Surrogate-model predictions

ML-HSE06 predicts that a complex of the P_Hf substitutional defect and C on the Hf sublattice at nearest-neighbour separation in monoclinic HfO2 has a binding energy (positive if they attract) (Fermi level at mid-gap) of 1.22 eV.
ML-estimated HSE06 predicts that the 1NN complex of the Ba-on-Ga substitution with substitutional Zr on the Ga site in β-Ga2O3 has a charge-conserving binding energy for Ba_Ga(0) + Zr_Ga(+1) → Ba_Ga–Zr_Ga(+1) of 0.25 eV.
ML-HSE06 predicts that S migration by the interstitial mechanism in BeO (P63mc) (wurtzite, charge 0) has a diffusion barrier of 1.53 eV.
estimated HSE06 gives interstitial F next to interstitial O in wurtzite GaN (P63mc) a binding energy (attraction positive) for F_i(0) + O_i(0) → F_i–O_i(0) of 1.31 eV.
ML-estimated HSE06 predicts that a complex of S at a N site and Sn at an Al site in wurtzite AlN has a binding energy (positive if they attract) (between neutral defects) of 2.07 eV.
ML-predicted r2SCAN predicts that vacancy-mediated N_Ta (V_Ta partner) in bcc Ta has a diffusion barrier of 1.39 eV.
surrogate r2SCAN predicts that Sn migration by the interstitial mechanism in GaSb (F-43m) (zinc-blende, charge +2) has a diffusion barrier of 1.21 eV.
ML-estimated r2SCAN gives the Pt_Si–V_Si complex in fluorite-type NiSi2 a rate-limiting migration barrier of 2.04 eV.
ML-HSE06 gives a C_i interstitial paired with an extra, interstitial Na atom in diamond cubic Si (Fd-3m) a binding energy when E_F lies at mid-gap of 0.64 eV.
ML-r2SCAN predicts that Si migration by the interstitial mechanism in BAs (F-43m) (zinc-blende, charge 0) has a kinetic barrier to long-range diffusion of 1.21 eV.
ML-predicted HSE06 gives a nearest-neighbor pair of the silicon vacancy and gallium substituting for silicon in Si2N2O (Cmc21) an energy lowering upon pairing, Ga_Si(-1) + v_Si(-2) → Ga_Si–v_Si(-3) of -0.7 eV.
estimated HSE06 predicts that a nearest-neighbor pair of interstitial N and an Y_La substitution in hexagonal La2O3 (remark: shallow levels aren't counted) has a +1/-1 level below the conduction band minimum of 2.71 eV.
ML-predicted HSE06 gives O on C's site next to Sn on C's site in 4H-SiC (P63mc) a binding energy of the 0 complex of 1.39 eV.
surrogate r2SCAN predicts that Sb substituting N and migrating via a N vacancy in TiN (rock-salt) has a migration enthalpy of 3.91 eV.
ML-HSE06 predicts that an extra, interstitial nickel atom beside calcium replacing a lanthanum atom in rhombohedral LaAlO3 has an energy lowering upon pairing, Ca_La(-1) + Ni_i(0) → Ca_La–Ni_i(-1) of 0.33 eV.
ML-HSE06 predicts that the Na_i defect in the first coordination shell of Mo on the Sc sublattice in bixbyite Sc2O3 has a binding energy when E_F lies at mid-gap of -0.11 eV.